a-TaGaMgOxNy (Ta:Ga:Mg = 56:27:17, O:N = 77:23) was studied in ML-r²SCAN (remark: a learned potential made the glass), where its formation energy equals -2.31 eV/atom.

the (10-1) CrS₃ surface [P2₁/m] was studied in ML-r2SCAN+rVV10, where its surface energy equals 0.23 J/m².

Cs₂MgTe₂ [Cmc2₁] was studied in ML-r2SCAN+rVV10, where its shear modulus equals 7.6 GPa.

Within ML-r2SCAN, quasi-harmonic to first order, NiTi₂V₂N₃ [P3] is found to have a mean linear thermal expansion at 300 K by r2SCAN of 7.4 10⁻⁶/K.

Sr₂GdVZnRhO₈ [P2₁] was studied in ML-HSE06, on the structure from r2SCAN+U, where its electronic permittivity equals 5.09.

Within ML-r²SCAN, a-Ta₀.₅₁Y₀.₄₁Si₀.₀₈O₂.₀₅ (remark: a learned potential made the glass) is found to have an estimated gap with tail states of 3.93 eV.

IrP [P3m1] was studied in ML-PBEsol with spin–orbit coupling, where its phonon-limited resistivity at 300 K equals 38.7 μΩ cm.

MgAsSe [P2₁3] was studied in ML-r²SCAN, where its formation energy equals -0.76 eV per atom.

Within ML-r2SCAN and r2SCAN+rVV10, CaMgS₂ [R-3m] is found to have a static dielectric constant of 12.1.

Within ML-r²SCAN, Ti₉Co₂Ge₄Mo₃ [Pmma] is found to have an estimated band gap of 0.00 eV.

Ba₂Ta₄Se₃S₅ [Pmc2₁] (temperature: 300) was studied in ML-r²SCAN, where its mean lattice thermal conductivity with one isotope of each element at 300 K by the Boltzmann equation in r2SCAN equals 3.6 W/(m K).

Within ML-HSE06, Ca₃PaZn₃Ge₃C₁₂ [P-6] is found to have an estimated band gap of 0.00 eV.